Note: every value here is a machine-learned estimate of the named method's result; none was calculated or measured. Some random noise has been added.

For reference, the ML-estimated r2SCAN meta-GGA segregation energy per atom (most stable interface position minus a position inside the semiconductor) for the Cu interstitial at the interface of Si(100) with an overlayer of ScNi (remark: an idealized interface) is -2.55 eV.
Here the best-site segregation energy (interface minus semiconductor interior) for a single Na interstitial in the interfacial region of NiGa (CsCl type)/Si(100) (remark: an idealized interface) is given by ML-estimated r2SCAN meta-GGA as -1.4 eV.
The entry for the Pt_i defect at the buried interface of IrSi-covered SiGe(110) (remark: an idealized interface) records the ML-estimated r2SCAN meta-GGA energy of segregation (dopant at the optimal interface site minus dopant in the semiconductor) as -1.75 eV.
Note that the ML-estimated r2SCAN meta-GGA interfacial segregation energy for Zn substituting for Si placed at the Mo8P5-on-Si(111) interface (remark: an idealized interface) is -1.70 eV.
ML-estimated r2SCAN meta-GGA interface segregation energy (lowest-energy interface site minus semiconductor bulk site) for interstitial Hf at an interface site in the a-AlO1.29N0.14/Si(100) stack (remark: an idealized interface; a learned potential made the glass): -0.7 eV.
ML-estimated r2SCAN meta-GGA predicts the segregation energy per atom (most stable interface position minus a position inside the semiconductor) for Nb at an interstitial site where a-Zr0.8Sc0.2O1.9 meets Ge(100) (remark: an idealized interface; a learned potential made the glass) to be -4.0 eV.
In ML-estimated r2SCAN meta-GGA, the interfacial segregation energy associated with interstitial Pt at an interface site in the PtSi/SiGe(110) stack (remark: an idealized interface) is -2.2 eV.
With the ML-estimated r2SCAN meta-GGA functional, the interfacial segregation energy (energy at the preferred interface site, taking the semiconductor interior as zero) for a single Mn interstitial at the plane of contact between ScSi and SiGe(100) (remark: an idealized interface) works out to -2.89 eV.
Within ML-estimated r2SCAN meta-GGA, the interface segregation energy (lowest-energy interface site minus semiconductor bulk site) for the V3Pt (relaxed from COD 1538794)/Ge(111) interface with a single Te atom replacing Ge (remark: an idealized interface) comes to about -2.0 eV.
Evaluating the energy of segregation (dopant at the optimal interface site minus dopant in the semiconductor) for the S_i defect sitting between the a-Sc0.9Hf0.1O1.55 film and the Si(100) surface (remark: an idealized interface; a learned potential made the glass) with ML-estimated r2SCAN meta-GGA gives -2.1 eV.
With the ML-estimated r2SCAN meta-GGA functional, the segregation energy (final minus initial energy as the dopant leaves the semiconductor interior for the best interface site) for a substitutional Mg atom in the interfacial region of Rh3Se8 (relaxed from COD 9008145)/Si(100) (remark: an idealized interface) works out to -4.16 eV.
Method: ML-estimated r2SCAN meta-GGA; property: best-site segregation energy; structure: one Cu atom in an interstitial position located at the Ge(111)/MoNi3 (relaxed from COD 1522820) boundary (remark: an idealized interface); value: -1.5 eV.
In the case of the SrSi/SiGe(110) interface with Cr at an interstitial site (remark: an idealized interface), the bulk-to-interface segregation energy from ML-estimated r2SCAN meta-GGA is -0.87 eV.
In the ML-estimated r2SCAN meta-GGA description of a single Li interstitial at the interface of Si3Ge(001) with an overlayer of a-Sc2O3 (remark: an idealized interface; a learned potential made the glass), the dopant segregation energy (positive if the dopant prefers the semiconductor interior to every interface site) is about -2.1 eV.
